Surrogate-model predictions

compound; functional; remark; result
W-terminated W₂B(001)–V(110) interface; ML-estimated r2SCAN+rVV10; this method has passed no lab check, and failed one on pairs that react; reversible work per unit area to separate the interface into two free surfaces 6.12 J m⁻²
Ni₃Si(110)/Sc₂O₃(110); ML-estimated r2SCAN+rVV10; this method failed a lab check: work of separation; work per unit area to separate the interface into two free surfaces 2.33 J m⁻²
Lu(101̄0)/CaS(100); ML-estimated r2SCAN+rVV10; this method failed a lab check: work of separation; work per unit area to separate the interface into two free surfaces 1.01 J m⁻²
Pm-3m Ti3AlC(100) on Fd-3m Si(100); ML-estimated r2SCAN+rVV10; this method failed a lab check: work of separation; work per unit area to separate the interface into two free surfaces 2.73 J m⁻²
V₅Si₃(110)/RuTe₂(100); ML-estimated r2SCAN+rVV10; this method failed a lab check: work of separation; work per unit area to separate the interface into two free surfaces 2.43 J m⁻²
Rh(100)/ZnSnP₂(100); ML-estimated r2SCAN+rVV10; this method failed a lab check: work of separation; work per unit area to separate the interface into two free surfaces 3.34 J m⁻²
Ag(100)/Bi₂GeO₅(110); ML-estimated r2SCAN+rVV10; this method failed a lab check: work of separation; work per unit area to separate the interface into two free surfaces 0.71 J m⁻²
IrO₂(110)/V₃Sn(100); ML-estimated r2SCAN+rVV10; -; work per unit area to separate the interface into two free surfaces 4.35 J m⁻²
FePt(001)/cubic LaAlO₃(110); ML-estimated r2SCAN+rVV10; this method failed a lab check: work of separation; work per unit area to separate the interface into two free surfaces 1.85 J m⁻²
Ta₂Ni(211)/BaHCl(001); ML-estimated r2SCAN+rVV10; this method failed a lab check: work of separation; work per unit area to separate the interface into two free surfaces 0.8 J m⁻²
Fd-3m PrMg2(110) on I-42m Cu2HgSiTe4(110); ML-estimated r2SCAN+rVV10; this method failed a lab check: work of separation; work per unit area to separate the interface into two free surfaces 2.18 J m⁻²
I4/mcm Cr5B3(001) on F-43m GaAs(100); ML-estimated r2SCAN+rVV10; this method failed a lab check: work of separation; work per unit area to separate the interface into two free surfaces 3.74 J m⁻²
Au(001) on TiAl-ended Ti3AlC(111) (antiperovskite structure); ML-estimated r2SCAN+rVV10; this method has passed no lab check, and failed one on pairs that react; reversible work per unit area to separate the interface into two free surfaces 3.92 J m⁻²
tetragonal PbTiO₃(100)/Li₂Se(110); ML-estimated r2SCAN+rVV10; -; work per unit area to separate the interface into two free surfaces 1.01 J m⁻²
RbLuO₂(101̄4)/KLaS₂(101̄1); ML-estimated r2SCAN+rVV10; -; work per unit area to separate the interface into two free surfaces 0.49 J m⁻²
trigonal SiO₂(011̄1)/TiS₂(0001); ML-estimated r2SCAN+rVV10; -; work per unit area to separate the interface into two free surfaces 0.65 J m⁻²